## CuAu(101) on top of VB(111)
ML-r2SCAN+rVV10 results
remark: this method failed a lab check
interfacial cleavage energy: 3.16 J m-2

## stack with a mixed oxide of holmium (50%) and gadolinium (50%) between amorphous SiO2 and amorphous HfO2
ML-DFT-r2SCAN results
remark: a learned potential made the glass; this method failed a lab check; the HfO2 is largely crystalline
ΔV_th: -0.392 V

## Fe13Mg3 [P4/mmm]
ML-DFT-r2SCAN results
plasma energy ħω_p: 4.75 eV

## cubic PbSe(100)/cubic SrN2O6(100) heterointerface
ML-r2SCAN+rVV10 with HSE06 band edges results
valence band offset E_v(PbSe) − E_v(SrN2O6): 5.04 eV

## VB3 [I4/mmm]
ML-DFT-r2SCAN results
remark: without LO-TO splitting
highest optical phonon frequency at Γ: 935 cm⁻¹

## Ga7Ge2(010) slab [Cmce]
ML-DFT-r2SCAN results
electron work function: 4.56 eV

## Pt2V [I4/mmm], (211) surface
ML-DFT-PBEsol results
electron work function: 4.89 eV

## Cu2CdSiSeS3 [Cm], Se-site N
ML-DFT-HSE06 results
remark: further charges may be stable
E(0/1-) - E_VBM: 0.49 eV

## a-Hf0.9Er0.1O1.67N0.19 gate dielectric on GaN
ML-r2SCAN with hybrid band edges results
remark: a learned potential made the glass; this method failed a lab check; 4f levels left out
CBO (Hf0.9Er0.1O1.67N0.19 minus GaN): 1.58 eV

## Cd(0001) on top of MoSi2(101)
ML-r2SCAN+rVV10 results
remark: this method failed a lab check
interfacial cleavage energy: 1.56 J m-2

## C8H11Cl2N3O4(01-1) slab [P-1], from the bulk band edges
ML-DFT-HSE06 results
VBM depth below vacuum: 6.53 eV

## ZnGeAs2 [I-42d], (110) surface
ML-RPBE results
RPBE adsorption energy of N: 1.45 eV